Predictions of a model fitted to DFT for materials that may not exist (not simulated directly).

Calculations on HfZrGaRh in P4/mmm with ML-r²SCAN yield a rigidity modulus of 37.0 GPa.

With ML-r²SCAN, we obtain for Mg<sub>8</sub>Mn<sub>4</sub>AgRhAu<sub>16</sub> in I4/mmm a rigidity modulus of 34.1 GPa.